Learned estimates of DFT results for real and hypothetical materials (not calculations).

Task: estimate the ML-r2SCAN result for orthorhombic Rb2AgPO4 (Cmc21, orthorhombic).
Answer: distance to the next conduction band 1.94 eV